Sr3InSb2O9 (Cmmm)
functional: ML-r2SCAN
ħω_p: 2.8 eV

MgZrCuRh (P4mm)
functional: ML-r2SCAN
ħω_p: 4.1 eV

Rb7Au4H (P4bm)
functional: ML-r2SCAN
ħω_p: 1.5 eV

Mn3Fe21Ni4Ir4 (Cmmm)
functional: ML-r2SCAN
ħω_p: 3.7 eV

YRh2Ni2 (I4/mmm)
functional: ML-r2SCAN
ħω_p: 4.2 eV

Y3Al2Co7 (R-3m)
functional: ML-r2SCAN
ħω_p: 2.2 eV

Co5Ga3 (I4/mcm)
functional: ML-r2SCAN
ħω_p: 3.7 eV

La4Cr3 (I-43d)
functional: ML-r2SCAN
ħω_p: 1.6 eV

Ba2NiCaSb (P4/mbm)
functional: ML-r2SCAN
ħω_p: 2.1 eV

Mg4AuSn (Pnma)
functional: ML-r2SCAN
ħω_p: 4.6 eV

Sr8MgSn2 (Immm)
functional: ML-r2SCAN
ħω_p: 1.6 eV

S5B2Bi (Cmmm)
functional: ML-r2SCAN
ħω_p: 2.7 eV